| Compound | Functional | Interface energy [J/m²] |
|---|---|---|
| Sn$_{4}$As$_{3}$ in contact with SiGe(110) | ML-r2SCAN | 0.58 |
| Ti$_{2}$AlC in contact with CdS(10$\bar{1}$0) | ML-r2SCAN | -1.14 |
| Ti$_{5}$Sn$_{3}$ in contact with SiGe(001) | ML-r2SCAN | 0.11 |
| ScAg$_{4}$ in contact with Ge(110) | ML-r2SCAN | 0.33 |